Estimates for ideal, clean interfaces

film of LiF(100) (Fm$\bar{3}$m) on PtGeSe(010) (Pca2$_1$) / ML-predicted r2SCAN+rVV10 / interfacial work of separation: 0.3 J/m²
film of YSi(010) (Cmcm) on TaN(10$\bar{1}$1) (P$\bar{6}$m2) / ML-predicted r2SCAN+rVV10 / interfacial work of separation: 3.2 J/m²
film of TiAlN$_2$(001) (P4/mmm) [rock salt (100)] on Li(110) (Im$\bar{3}$m) / ML-predicted r2SCAN+rVV10 / interfacial work of separation: 1.5 J/m²
film of LaH$_2$(111) (Fm$\bar{3}$m) on Ti$_2$GaN(0001) (P6$_3$/mmc) / ML-predicted r2SCAN+rVV10 / interfacial work of separation: 2.2 J/m²